Values estimated by a neural network for real and hypothetical materials (not calculations)

formula & theory & remark & result \\
\hline
amorphous La44Si43Al13 oxynitride with 8% N & an ML model of a learned potential & - & ρ_mass 4.47 g/cc \\
β-AlIn0.25Ga0.75O3–β-Al0.75In0.5Ga0.75O3 heterointerface, (−201) orientation, at the in-plane lattice constant of β-Al0.25Ga1.75O3 & an ML model of a dielectric-dependent hybrid+SOC & this method failed a lab check & E_c(β-Al0.75In0.5Ga0.75O3) - E_c(β-AlIn0.25Ga0.75O3) -0.45 eV \\